Estimates, from a fitted model

For each compound: ML-estimated bandgap [eV]; ML-estimated formation enthalpy [eV/atom]; ML-estimated highest phonon frequency [cm⁻¹]; ML-estimated mean atomic volume [Å³ per atom]
Si0.92Sn0.08 0.9 -0.01 516 21
CsFeIO3Cl 2.3 -1.32 790 22
Sc6Cd5HgS15 2.1 -1.49 373 22
Pd0.03Co0.97Cl2 3.7 -1.06 342 21
Fe2O2.95F0.05 2.2 -1.72 651 10.1
SbTe2S2I3 1.3 -0.12 348 35
Cs2TaAgPb3Se7 1.1 -0.79 219 32
ZrTeO4 4.0 -2.45 835 14.1